Machine-learning estimates, not calculations

[surrogate DFT-HSE06] α-quartz SiO2 (P3221), Si-site Al next to Si-site Cd (remark: shallow levels aren't counted): E_CBM - E(2+/+) = 7.7 eV
[ML-estimated DFT-HSE06] AlN (aluminum nitride), N-site P next to N-site P (remark: shallow levels aren't counted): E_CBM - E(3+/2+) = 5.28 eV
[ML-predicted DFT-HSE06] InP (indium phosphide), In-site Mn next to N in an interstitial position (remark: shallow levels aren't counted): E_CBM - E(0/-) = 0.54 eV
[ML-DFT-HSE06] 2H-WSe2 (P63/mmc), C on Se's site next to N on Se's site (remark: shallow levels aren't counted): E_CBM - E(0/-) = 0.99 eV
[ML-estimated DFT-HSE06] GaN (gallium nitride), Ga-site Ag next to Ga-site W (remark: shallow levels aren't counted): E_CBM - E(2+/+) = 2.57 eV
[estimated DFT-HSE06] HfZrO4 (hafnium zirconium oxide) (Pc), Hf-site Mg next to K in an interstitial position, ordered mixed crystal (remark: shallow levels aren't counted): E_CBM - E(+/-) = 4.64 eV
[ML-DFT-HSE06] cubic Y2O3 (Ia-3), Lu on Y's site next to interstitial F (remark: shallow levels aren't counted): E_CBM - E(+/0) = 5.05 eV
[surrogate DFT-HSE06] zinc-blende GaAs (F-43m), interstitial Cu next to interstitial Fe (remark: shallow levels aren't counted): E_CBM - E(2+/+) = 0.94 eV